Learned estimates of DFT results

[ML-r2SCAN] Hf2TaRh in P4/mmm: unscreened plasma frequency = 4.81 eV
[ML-r2SCAN+U] PbMnHfO6 in P21/c: m_h = 4.7 m0
[ML-r2SCAN] RaGe(AsO4)2 in C2/m, (010) surface: VBM depth below vacuum = 7.85 eV
[ML-r2SCAN+U and HSE06] Rb2CaMnF6 in Fm-3m: total (electronic + ionic) dielectric constant = 9.5
[ML-r2SCAN+rVV10 with HSE06 band edges] cubic beryllium sulfide (110)/rhombohedral KHoS2(10-14) junction (remark: 4f levels left out): E_v(BeS) - E_v(KHoS2) = -0.55 eV
[ML-r2SCAN+rVV10] hafnium germanate (001) covered by zirconium(0001) (remark: this method failed a lab check): interface separation energy = 3.31 J m⁻²
[ML-r2SCAN+rVV10] non-crystalline Si–Nb–B–O (15.8 at.% Si, 9.6 at.% Nb, 7.6 at.% B and 67 at.% O) (remark: a learned potential made the glass): E = 50.9 GPa
[ML-r2SCAN with HSE06 band edges] RbPt2S3 in R-3m, bismuth-for-sulfur substitution, defect formation energy minimized over growth conditions (remark: further charges may be stable): defect formation energy at mid-gap = 1.74 eV
[ML-r2SCAN] Zn9Co2Ni3Ge4Pt10 in P21/m: enthalpy of formation = -0.40 eV per atom
[an ML model of a dielectric-dependent hybrid with spin–orbit coupling] β-(Al0.75Ga0.25)2O3–β-In2O3 heterointerface on a (010) β-Ga2O3 substrate (remark: this method failed a lab check): E_c(β-In2O3) - E_c(β-Al1.5Ga0.5O3) = -2.90 eV
[ML-r2SCAN] Ag8Bi7ScF32 in I4/mmm: estimated electronic band gap = 3.04 eV
[ML-r2SCAN+rVV10] Ni(111) on Pt2Si(101) (ThH2 structure) (remark: this method failed a lab check): interface separation energy = 3.22 J m⁻²
[ML-r2SCAN+rVV10] Ca8As5At in I-4: bulk modulus K = 44.7 GPa
[ML-r2SCAN] Ca3Y2Sb4 in P41: ion-clamped dielectric constant (r²SCAN) = 12.8
[ML-r2SCAN+rVV10] non-crystalline Al–Ca–La–O (27 at.% Al, 7.9 at.% Ca, 6.7 at.% La and 58.4 at.% O) (remark: a learned potential made the glass): E = 103 GPa
[ML-HSE06] Na2NiO2 in Immm: high-frequency dielectric constant ε_∞ = 3.40
[ML-HSE06 on a learned potential's paths] Sr6LaGdTeO9 in I4mm, Te migration by the vacancy mechanism, charge: 2, path: the easiest: E_m = 2.13 eV
[ML-r2SCAN] Pd in Fm-3m, dilute limit of Co doping: heat of solution with respect to the pure elemental solute = -0.13 eV
[ML-r2SCAN+rVV10] non-crystalline In–Mg–P–O (27.8 at.% In, 7.6 at.% Mg, 4.4 at.% P and 60.2 at.% O) (remark: a learned potential made the glass): E = 103 GPa
[ML-r2SCAN+U] Sr4Mn3O10 in Cmce: CBM effective mass = 11.4 m0
[an ML model of a learned potential] amorphous Sc46Al24Si19La11 oxide: volumetric mass density = 3.73 g cm⁻³
[ML-r2SCAN+rVV10 with HSE06 band edges] P21/m TiS3(10-1) on P3121 Te(10-10): E_v(TiS3) - E_v(Te) = -0.68 eV
[an ML model of the study of adsorption in HSE06 (starting from r2SCAN's structures)] Ba3Pb2O7 in I4/mmm, (110) surface: HSE06 ΔE_ads(H) = -1.86 eV
[ML-r2SCAN] HoFeIn5 in P4/mmm, (113) surface: surface energy γ = 0.86 J m⁻²